Machine-learning estimates, not calculations

Task: estimate the ML-r²SCAN+rVV10 result for Fm-3m Ag(100) on Fm-3m NaBr(100) (remark: this method failed a lab check: work of separation).
Answer: interfacial work of separation 0.43 J/m2

Task: estimate the ML-r²SCAN+rVV10 result for Pm-3m MgPd(110) on Pna21 MgSiN2(010) (remark: this method failed a lab check: work of separation).
Answer: interfacial work of separation 1.56 J/m2

Task: estimate the ML-r²SCAN+rVV10 result for a ZnAl2Te4(100)/rhombohedral CuAlO2(01-12) stack.
Answer: interfacial work of separation 0.25 J/m2

Task: estimate the ML-r²SCAN+rVV10 result for a NbIr(100)/LaTaO4(100) stack (remark: this method failed a lab check: work of separation).
Answer: interfacial work of separation 2.21 J/m2

Q: What does ML-r²SCAN+rVV10 give for a Nb2Se(001)/Al(111) stack?
A: The interfacial work of separation is 1.15 J/m2.

Task: estimate the ML-r²SCAN+rVV10 result for an Os(0001)/AlInP2(112) [zincblende (110)] stack (remark: this method failed a lab check: work of separation).
Answer: interfacial work of separation 3.07 J/m2

Q: What does ML-r²SCAN+rVV10 give for a Ru(10-11)/WSi2(001) stack?
A: The interfacial work of separation is 5.16 J/m2.

Q: What does ML-r²SCAN+rVV10 give for Pm-3m SrHg(100) on F-43m TiCoSb(110) (remark: this method failed a lab check: work of separation)?
A: The interfacial work of separation is 1.88 J/m2.

Q: What does ML-r²SCAN+rVV10 give for a SiC(110) (F-43m)/InNbO4(110) stack?
A: The interfacial work of separation is 2.27 J/m2.

Q: What does ML-r²SCAN+rVV10 give for an AgInSe2(110)/BaSnO3(110) stack?
A: The interfacial work of separation is 1.24 J/m2.

Q: What does ML-r²SCAN+rVV10 give for a MgCu2(100)/LiTa3O8(110) stack (remark: this method failed a lab check: work of separation)?
A: The interfacial work of separation is 1 J/m2.

Task: estimate the ML-r²SCAN+rVV10 result for Pm-3m MgPd(110) on Pnma Nb2C(100).
Answer: interfacial work of separation 2.59 J/m2

Task: estimate the ML-r²SCAN+rVV10 result for a CoSi2(111)/hexagonal MoS2(0001) stack (remark: this method failed a lab check: work of separation).
Answer: interfacial work of separation 0.37 J/m2

Q: What does ML-r²SCAN+rVV10 give for a SrBr2(100)/Tl2PtCl6(111) stack?
A: The interfacial work of separation is 0.42 J/m2.

Q: What does ML-r²SCAN+rVV10 give for a WB2(0001)/YGe3(010) stack?
A: The interfacial work of separation is 4.24 J/m2.

Task: estimate the ML-r²SCAN+rVV10 result for a Ge(110)/AlGaAs2(100) [zincblende (110)] stack.
Answer: interfacial work of separation 2.14 J/m2

Task: estimate the ML-r²SCAN+rVV10 result for a Zr5Si3(10-10)/GaP(110) stack (remark: this method failed a lab check: work of separation).
Answer: interfacial work of separation 2.64 J/m2

Task: estimate the ML-r²SCAN+rVV10 result for a tetragonal YSi2(001)/HfPdSn(100) stack (remark: this method failed a lab check: work of separation).
Answer: interfacial work of separation 2.51 J/m2

Task: estimate the ML-r²SCAN+rVV10 result for Co(0001) deposited on zinc blende-structured SiC(110) (remark: this method failed its lab check).
Answer: interfacial work of separation 3.52 J/m2

Q: What does ML-r²SCAN+rVV10 give for a HoS(100)/Sb2S3(100) stack (remark: this method failed a lab check: work of separation)?
A: The interfacial work of separation is 1 J/m2.

Task: estimate the ML-r²SCAN+rVV10 result for Mg(0001) on ZrO2(001) (tetragonal zirconia structure) (remark: this method failed a lab check: a work of adhesion's change between two substrates).
Answer: interfacial work of separation 0.98 J/m2

Task: estimate the ML-r²SCAN+rVV10 result for Pm-3m HoTl(110) on Fd-3m MgSc2S4(100) (remark: this method failed a lab check: work of separation).
Answer: interfacial work of separation 1.43 J/m2

Task: estimate the ML-r²SCAN+rVV10 result for a LiPd(10-10)/BaNb4O6(001) stack.
Answer: interfacial work of separation 2.02 J/m2

Q: What does ML-r²SCAN+rVV10 give for Fm-3m Au(111) on Fd-3m LaRh2(110)?
A: The interfacial work of separation is 3.01 J/m2.